Estimates, from a fitted model

Exercise 4. Use the fact that the ML-estimated temperature of fusion of Co4Pt3P16 is 2258 K.
The ML-estimated melting point T_m associated with LiBr0.3Cl0.7 is 857 K.